Calculated results with some random noise added

## polar orthorhombic HfO2, Mg replacing a Hf atom paired with substitutional Ti on the Hf sublattice
approximate HSE06 results
remark: Mg_Hf–Ti_Hf(-4) may not be converged
CBM-referenced depth of ε(-3/-4): 0.26 eV